Crystal & Space group & System & Functional & Remark & Result \\
\hline
Sr3ZrSe5 & P21/c & N dopant on a Se site, growth conditions giving the lowest defect formation energy & ML-r²SCAN with HSE06 band edges & further charges may be stable & midgap formation energy 1.77 eV \\
Zn2Mo3O8 & P63mc & N on O's site, in the growth that favours it most & ML-r²SCAN with HSE06 band edges & further charges may be stable & midgap formation energy 1.26 eV \\
Ga36AsN35 & P3m1 & interstitial Li & an ML model of the study of a defect (r²SCAN, against HSE06's band edges) & further charges may be stable & formation energy of the defect with the Fermi level at mid-gap, under growth conditions that favour it 0.82 eV \\
Rb2YP2S7 & C2 & Y vacancy, growth conditions giving the lowest defect formation energy & ML-r²SCAN+rVV10 with HSE06 band edges & further charges may be stable & midgap formation energy 1.29 eV \\
ordered Mg0.75Hg0.25Se & P-43m & F dopant on a Se site, growth conditions giving the lowest defect formation energy & ML-r²SCAN+rVV10 with HSE06 band edges & further charges may be stable & midgap formation energy 1.32 eV \\
Ca3VN3 & Cmcm & C dopant on a N site, growth conditions giving the lowest defect formation energy & ML-r²SCAN with HSE06 band edges & further charges may be stable & midgap formation energy 1.16 eV \\
Li2TaVO6 & R3 & Tm dopant on a Li site, growth conditions giving the lowest defect formation energy & ML-r²SCAN with HSE06 band edges & further charges may be stable & midgap formation energy -1.39 eV \\
ZrO2 & P21/c & C dopant on an O site, growth conditions giving the lowest defect formation energy & ML-r²SCAN with HSE06 band edges & further charges may be stable & midgap formation energy 3.68 eV \\